Machine-learning estimates, not calculations

| compound | symmetry | case | functional | remark | result |
|---|---|---|---|---|---|
| wurtzite GaN | - | Sc$_{\mathrm{Ga}}$-Si$_{\mathrm{N}}$ complex | surrogate HSE06 | - | binding energy (positive if they attract) (between neutral defects) 0.01 eV |
| 4H-SiC | - | defect pair of a B substitutional on Si and a vanadium interstitial defect | surrogate HSE06 | - | binding energy (positive if they attract) (Fermi level at the valence band's top) 2.78 eV |
| α-Al2O3 | R-3c | vacancy of O next to interstitial vanadium (V, which isn't a vacancy) | surrogate HSE06 | shallow levels aren't counted | transition level above valence band (+4/+3) 2.03 eV |
| zinc-blende GaAs | F-43m | Si on Ga's site next to interstitial Mn | surrogate HSE06 | - | binding energy (positive if they attract) (Si_Ga(+1) + Mn_i(0) → Si_Ga–Mn_i(+1)) 0.12 eV |
| beta-Ga2O3 | C2/m | Fe on Ga's site next to interstitial Co | ML-HSE06 | - | binding energy (positive if they attract) (Fe_Ga(-1) + Co_i(+1) → Fe_Ga–Co_i(0)) 0.75 eV |
| anatase TiO$_2$ | I4$_1$/amd, no. 141 | V$_{\mathrm{O}}$-mediated Te$_{\mathrm{O}}$ diffusion, charge state +2 | ML-estimated r²SCAN | - | migration barrier 2.44 eV |
| polar orthorhombic HfO$_2$ | Pca2$_1$, no. 29 | interstitial N diffusion, charge state +5 | ML-estimated r²SCAN | - | migration barrier 1.34 eV |
| diamond cubic Si | Fd$\bar{3}$m, no. 227 | defect pair of a F interstitial defect and a vanadium interstitial defect | ML-estimated HSE06 | shallow levels aren't counted | transition level above valence band (+2/+1) 0.05 eV |
| CuAu-I ordered InGaAs$_2$ | - | Be$_{\mathrm{Ga}}$-Li$_{\mathrm{Ga}}$ complex, ordered arrangement of the alloy atoms | ML-HSE06 | - | binding energy (positive if they attract) (Be_Ga(-1) + Li_Ga(-2) → Be_Ga–Li_Ga(-3)) -0.59 eV |
| hexagonal La$_2$O$_3$ | - | Mo$_{\mathrm{La}}$-Ni$_{\mathrm{i}}$ complex | ML-predicted HSE06 | shallow levels aren't counted | transition level above valence band (+4/+3) 1.95 eV |
| zinc-blende SiGe | - | C$_{\mathrm{Si}}$-C$_{\mathrm{i}}$ complex, ordered arrangement of the alloy atoms | ML-HSE06 | - | binding energy (positive if they attract) (C_Si(0) + C_i(+1) → C_Si–C_i(+1)) 1.26 eV |
| wurtzite AlN | P63mc | Sr on Al's site next to interstitial Na | estimated HSE06 | - | binding energy (positive if they attract) (between neutral defects) 5.25 eV |
| zinc-blende ZnSe | F$\bar{4}$3m, no. 216 | V$_{\mathrm{Se}}$-mediated C$_{\mathrm{Se}}$ diffusion, charge state -2 | ML-estimated r²SCAN | - | migration barrier 2.34 eV |
| alpha-quartz SiO$_2$ | P3$_2$21, no. 154 | C$_{\mathrm{Si}}$-Se$_{\mathrm{O}}$ complex | ML-estimated HSE06 | shallow levels aren't counted | transition level below conduction band (0/-2) 0.64 eV |
| zinc-blende AlAs | F-43m | Zr on Al's site next to interstitial C | estimated HSE06 | - | binding energy (positive if they attract) (Zr_Al(+1) + C_i(0) → Zr_Al–C_i(+1)) 0.61 eV |
| molybdenite (MoS$_2$) | P6$_3$/mmc, no. 194 | Ta$_{\mathrm{Mo}}$-F$_{\mathrm{i}}$ complex | ML-predicted HSE06 | - | binding energy (positive if they attract) (Fermi level at mid-gap) -0.32 eV |
| hexagonal BN | - | B$_{\mathrm{N}}$-F$_{\mathrm{i}}$ complex | estimated HSE06 | - | binding energy (positive if they attract) (B_N(0) + F_i(-1) → B_N–F_i(-1)) 1.34 eV |
| sinoite (Si$_2$N$_2$O) | - | Ge$_{\mathrm{Si}}$-Na$_{\mathrm{i}}$ complex | estimated HSE06 | - | binding energy (positive if they attract) (Fermi level at the valence band's top) 0.19 eV |
| cuprite Cu$_2$O | Pn$\bar{3}$m, no. 224 | interstitial N diffusion, charge state +1 | ML-predicted r²SCAN | - | migration barrier 1.12 eV |
| C | Fd-3m | Ti migration by the interstitial mechanism, diamond-cubic, charge +2 | ML-HSE06 | - | migration barrier 2.13 eV |
| Ge-I | - | Zn$_{\mathrm{Ge}}$-Ni$_{\mathrm{i}}$ complex | ML-predicted HSE06 | - | binding energy (positive if they attract) (Fermi level at the valence band's top) 0.74 eV |
| α-quartz GeO$_2$ | - | Mn$_{\mathrm{i}}$-N$_{\mathrm{i}}$ complex | surrogate HSE06 | - | binding energy (positive if they attract) (Mn_i(+1) + N_i(-1) → Mn_i–N_i(0)) 2.83 eV |
| ZnTe | F-43m | Pt migration by the interstitial mechanism, zinc-blende, charge +2 | ML-r²SCAN | - | migration barrier 0.74 eV |
| monoclinic HfZrO$_4$ | Pc, no. 7 | As$_{\mathrm{Hf}}$-Lu$_{\mathrm{Zr}}$ complex, ordered arrangement of the alloy atoms | surrogate HSE06 | shallow levels aren't counted | transition level above valence band (-2/-4) 4.94 eV |